Machine-learned estimates follow: all values approximate what the named method would give, and none is a calculation or measurement. Some random noise has been added.

Entry for an overlayer of Al(111) on FeB-type ZrSi(210) with F at 0.38 monolayer coverage at the buried interface (remark: this method has passed no lab check, and failed one on pairs that react): surrogate r2SCAN+rVV10 relaxed separation work = 1.1 J/m2.
Surrogate r2SCAN dopant segregation energy (positive if the dopant prefers the semiconductor interior to every interface site) for an extra Na atom between lattice sites where Er5Si3 meets Si(111) (remark: an idealized interface): about -1.8 eV.
For the amorphous Al2O3/Si(001) interface with Cr at an interstitial site (remark: an idealized interface; a learned potential made the glass), the segregation energy (negative when the best interface site is more stable than a site inside the semiconductor) at the surrogate r2SCAN level of theory is about -0.3 eV.
For Nb(110) bonded to Pb-ended tetragonal perovskite-type PbTiO3(100) with 4.6 atoms of H per square nanometre in between (remark: this method failed a lab check: a work of adhesion's change between two substrates), the surrogate r2SCAN+rVV10 work of adhesion (energy per area to part the interface into relaxed surfaces, leaving the impurity where the energy is lower) is about 1.0 J/m2.
[surrogate HSE06] The neutral-pair binding energy (positive when the pair is more stable than its separate neutral parts) for the nearest-neighbour pair of Zr substituting for Ge and Cd at a site normally held by Si in SiGe is 0.7 eV.
Applied to a complex of interstitial Al and one C atom in an interstitial position at nearest-neighbour separation in In0.5Ga0.5As, with In and Ga in alternate (001) planes (the real alloy is mostly random), surrogate HSE06 gives the binding energy (drop in energy from two distant neutral defects to one neutral pair) as about 1.82 eV.
If surrogate r2SCAN+rVV10 is used for the Zn(0001)/LaScO3(100) (orthorhombic perovskite structure) interface with 8.0 atoms of H per square nanometre (remark: this method failed a lab check: a work of adhesion's change between two substrates), the resulting relaxed work of separation is 0.6 J/m².
Result for a defect pair in germanium with Zr at a site normally held by Ge next to a single Zn interstitial, surrogate HSE06 level, neutral-pair binding energy (positive when the pair is more stable than its separate neutral parts): 2.82 eV.
Surrogate HSE06 predicts the pair binding strength (energy by which the neutral pair lies below its separate neutral constituents) for P on the O sublattice next to an extra Mo atom between lattice sites in ZrSiO4 (I41/amd) to be 5.0 eV.
The neutral binding energy (referenced to the two isolated neutral defects, positive if pairing is favoured) for the N interstitial and the Ta interstitial in adjacent positions in the silicon lattice, according to surrogate HSE06, is 2.32 eV.
